ML estimates (not calculations)

Mg3Sb2 (space group P-3m1), at 300 K
functional: ML-DFT (r2SCAN)
isotope-pure lattice thermal conductivity (LTC): 1.45 W/(m K)

Ba2Ga2GeTeS2 (space group I-42d)
functional: ML-r²SCAN+rVV10
direction-averaged phonon thermal conductivity of the isotopically pure crystal at 300 K from the Boltzmann transport equation with r2SCAN: 1.62 W/(m K)

Ba7In4HfTa4O24 (space group R3m)
functional: ML-DFT (r2SCAN)
direction-averaged phonon thermal conductivity of the isotopically pure crystal at 300 K from the Boltzmann transport equation with r2SCAN: 3.17 W/(m K)

Ba3AgCrO6 (space group R-3c), T/K = 300
functional: ML-DFT (r2SCAN)
isotope-pure lattice thermal conductivity (LTC): 2.11 W/(m K)

CaZnSi2As4 (space group I-4)
functional: ML-DFT (r2SCAN)
direction-averaged phonon thermal conductivity of the isotopically pure crystal at 300 K from the Boltzmann transport equation with r2SCAN: 1.67 W/(m K)

C7H5N (space group C2/c), temperature: 300
functional: ML-DFT (r2SCAN)
direction-averaged phonon thermal conductivity of the isotopically pure crystal at 300 K from the Boltzmann transport equation with r2SCAN: 2.10 W/(m K)

PbZnMgF6 (space group Pbam), T/K = 300
functional: ML-r²SCAN+U
isotope-pure lattice thermal conductivity (LTC): 1.73 W/(m K)

Mg4ZnSe5 (space group I-4)
functional: ML-r²SCAN+rVV10
direction-averaged phonon thermal conductivity of the isotopically pure crystal at 300 K from the Boltzmann transport equation with r2SCAN: 14.8 W/(m K)